Rough figures, taken from calculations and perturbed at random

approximate HSE06 gives La occupying one Hf site with the Zr-on-Hf substitution as its nearest neighbour in monoclinic HfO2 a transition level above valence band (+2/+1) of 0.38 eV.